Estimated by a model fitted to DFT

Compound, Space group, Case, Method, Result
rock-salt MgO, -, "Fe_Mg-V_Mg pair, q = 0", ML-predicted HSE06, rate-limiting migration barrier 2.52 eV
bixbyite Sc2O3, -, Sr_Sc bound to a nearest-neighbour Sc vacancy in the -4 charge state, surrogate r2SCAN, kinetic barrier to long-range diffusion 2.6 eV
4H-SiC, -, complex of C in place of one Si atom and Te replacing a Si atom, ML-predicted HSE06, complex binding energy with E_F at the valence band's top 0.18 eV
quartz (SiO2), P3221, hafnium atom occupying a silicon site paired with zinc on the silicon site, ML-estimated HSE06, energy gain upon Hf_Si(0) + Zn_Si(-1) → Hf_Si–Zn_Si(-1) 0.42 eV